{"formula": "YAu2Zn", "sg": "P63/mmc", "xc": "ML-r²SCAN", "unscreened plasma frequency ω_p from the r²SCAN functional [eV]": 5.35}
{"formula": "Hf-Mg-O glass (cation ratio Hf:Mg = 95:5)", "xc": "ML-r2SCAN+rVV10", "remark": "a learned potential made the glass", "per-atom formation energy [eV atom⁻¹]": -3.70}
{"formula": "LuSc3Se4", "sg": "Pm-3m", "xc": "ML-r²SCAN", "heat of formation [eV atom⁻¹]": -1.80}
{"formula": "YTa2TiAlO10", "sg": "Pmmm", "xc": "ML-HSE", "ε_∞": 4.52}
{"formula": "MoIr/SiGe (001) Schottky contact", "xc": "ML-r2SCAN with HSE06 band edges", "remark": "this method failed a lab check", "n-type Schottky barrier height [eV]": 0.74}
{"formula": "β-(AlxGa1−x)2O3 (x = 0.375)/β-Al1.5In0.25Ga0.25O3, coherently strained to (010)-oriented β-Al0.5Ga1.5O3", "xc": "an ML model of a dielectric-dependent hybrid+SOC", "remark": "this method failed a lab check", "band offset VBM(β-Al0.75Ga1.25O3) − VBM(β-Al1.5In0.25Ga0.25O3) [eV]": 0.21}
{"formula": "BaPt2S4(011) surface", "sg": "P21/m", "case": "from the bulk band edges", "xc": "ML-r²SCAN", "ionization potential (IP) [eV]": 4.78}
{"formula": "AlxGa1−xAs (x = 0.6875)/InxAl1−xAs (x = 0.1875), coherently strained to (001)-oriented GaSb", "xc": "ML-HSE06+SOC", "remark": "this method failed a lab check", "band offset CBM(In0.1875Al0.8125As) − CBM(Al0.6875Ga0.3125As) [eV]": 0.11}
{"formula": "Se-Sb-As-Ge glass (13 at.% Sb, 7 at.% As and 7 at.% Ge, balance Se)", "xc": "an ML model of a learned potential", "ρ_mass [g cm⁻³]": 4.51}
{"formula": "Al-Ca-O glass (cation ratio Al:Ca = 79:21)", "xc": "ML-r2SCAN+rVV10", "remark": "a learned potential made the glass", "per-atom formation energy [eV atom⁻¹]": -3.27}
{"formula": "Zn7In7Fe3As7S11", "sg": "R3m", "xc": "ML-r2SCAN+rVV10, quasi-harmonic to first order", "α_V/3 at 300 K (r2SCAN) [×10⁻⁶ K⁻¹]": 6.4}
{"formula": "monolayer GaTe on TaC(100)", "xc": "ML-r2SCAN+rVV10 with HSE06 band edges", "remark": "this method failed a lab check", "n-type Schottky barrier height [eV]": 0.29}